{"compound": "orthorhombic CaYTi₂Ga", "space_group": "Pnma", "method": "ML-r2SCAN meta-GGA", "G-modulus [GPa]": 32.3}
{"compound": "KTa₀.₂₅Sb₀.₇₅O₃/LaGa₀.₅Y₀.₅O₃ heterojunction (substrate: PbHf₀.₂₅Ti₀.₇₅O₃(001))", "method": "an ML model of a dielectric-dependent hybrid+SOC", "remark": "this method failed a lab check", "valence band offset (KTa₀.₂₅Sb₀.₇₅O₃ relative to LaGa₀.₅Y₀.₅O₃) [eV]": -0.58}
{"compound": "Sn2O2Br", "space_group": "I4/mmm", "system": "(111) surface", "method": "ML-r2SCAN+rVV10", "surface energy [J m-2]": 0.35}
{"compound": "Au(111)/MgF₂(101) (rutile type)", "method": "ML-r2SCAN+rVV10", "remark": "this method failed a lab check", "reversible work per unit area to separate the interface into two free surfaces [J m-2]": 0.42}